Estimated by a model fitted to DFT

{"formula": "Pm-3m LuPd(110) on Fm-3m Li2Te(110)", "xc": "surrogate r2SCAN+rVV10", "remark": "this method failed a lab check: work of separation", "work of separation W_sep [J/m²]": 1.12}
{"formula": "Pm-3m TiTc(110) on I-42d CuAlTe2(110)", "xc": "surrogate r2SCAN+rVV10", "remark": "this method failed a lab check: work of separation", "work of separation W_sep [J/m²]": 2.15}
{"formula": "CoPt(100)/TbHg(110) stack", "xc": "surrogate r2SCAN+rVV10", "work of separation W_sep [J/m²]": 3.95}
{"formula": "Sc₅Ge₃(0001)/AgBr(111) stack", "xc": "surrogate r2SCAN+rVV10", "remark": "this method failed a lab check: work of separation", "work of separation W_sep [J/m²]": 2.05}
{"formula": "Zr₅Te₄(110)/AgScSe₂(101̄2) stack", "xc": "surrogate r2SCAN+rVV10", "remark": "this method failed a lab check: work of separation", "work of separation W_sep [J/m²]": 0.81}
{"formula": "CuTe(001)/Al(111) stack", "xc": "surrogate r2SCAN+rVV10", "work of separation W_sep [J/m²]": 0.43}
{"formula": "TiN(100)/InGaP₂(100) [zincblende (110)] stack", "xc": "surrogate r2SCAN+rVV10", "remark": "this method failed a lab check: work of separation", "work of separation W_sep [J/m²]": 0.89}
{"formula": "BiPO₄(101̄0)/AlF₃(101̄4) stack", "xc": "surrogate r2SCAN+rVV10", "work of separation W_sep [J/m²]": 1.1}
{"formula": "Cu(100)/Zr₂Ni(110) stack", "xc": "surrogate r2SCAN+rVV10", "work of separation W_sep [J/m²]": 3.41}
{"formula": "Rh(100)/Na₂O(111) stack", "xc": "surrogate r2SCAN+rVV10", "remark": "this method failed a lab check: work of separation", "work of separation W_sep [J/m²]": 0.71}
{"formula": "Ni₃Sn₄(001)/IrO₂(110) stack", "xc": "surrogate r2SCAN+rVV10", "work of separation W_sep [J/m²]": 2.31}
{"formula": "VRh₃(110)/BaMoO₄(001) stack", "xc": "surrogate r2SCAN+rVV10", "remark": "this method failed a lab check: work of separation", "work of separation W_sep [J/m²]": 1.27}